Estimates for ideal, clean interfaces

Within estimated r2SCAN+rVV10, Fd-3m LiGa(111) on Pc Ag2ZnSiS4(010) (remark: this method failed a lab check: work of separation) is found to have an ideal work of separation of 0.75 J m⁻².
Within estimated r2SCAN+rVV10, the rhombohedral KDyS2(10-14)/cubic SnF3(110) interface is found to have an ideal work of separation of 0.62 J m⁻².
Within estimated r2SCAN+rVV10, the orthorhombic antiperovskite Sr3SiO(010)/cubic BeS(100) interface is found to have an ideal work of separation of 2.19 J m⁻².
Within estimated r2SCAN+rVV10, P-3m1 Ta2C(10-10) on P63/mmc NbSe2(0001) is found to have an ideal work of separation of 2.54 J m⁻².
the cubic PbSe(100)/trigonal BaMg2As2(10-11) interface was studied in estimated r2SCAN+rVV10, where its ideal work of separation equals 0.78 J m⁻².
Within estimated r2SCAN+rVV10, Pm-3m HfRu(110) on Cmc21 Ag2GeS3(110) (remark: this method failed a lab check: work of separation) is found to have an ideal work of separation of 2.78 J m⁻².
Within estimated r2SCAN+rVV10, the fluorite-type PtIn2(110)/tetragonal TiSb2(101) interface is found to have an ideal work of separation of 1.66 J m⁻².
the TiAl-terminated antiperovskite-structured Ti3AlC(111)–Al(001) interface was studied in estimated r2SCAN+rVV10 (remark: this method has passed no lab check, and failed one on pairs that react), where its ideal work of separation equals 3.27 J m⁻².
Within estimated r2SCAN+rVV10, P4/mbm Hf3Si2(111) on P63mc AlN(10-10) (remark: this method failed a lab check: work of separation) is found to have an ideal work of separation of 2.79 J m⁻².
Within estimated r2SCAN+rVV10, P63/mmc RhTe(10-10) on P63mc MoN(11-20) is found to have an ideal work of separation of 1.56 J m⁻².
Within estimated r2SCAN+rVV10, the orthorhombic TiSi(001)/orthorhombic BaNb2O6(010) interface (remark: this method failed a lab check: work of separation) is found to have an ideal work of separation of 1.11 J m⁻².
the cubic Fe(110)/chalcopyrite CaGeN2(110) interface was studied in estimated r2SCAN+rVV10 (remark: this method failed a lab check: work of separation), where its ideal work of separation equals 2.53 J m⁻².